These calculated values have been blurred a little, so none is exact

When Zr on Hf's site next to a vacancy of Hf in HfO2 in Pca21 is calculated with approximate DFT-HSE06 (remark: the host may rearrange around Zr_Hf–v_Hf(-1); Zr_Hf–v_Hf can rearrange into a lower defect), the ε(-/2-) − E_v is 1.51 eV.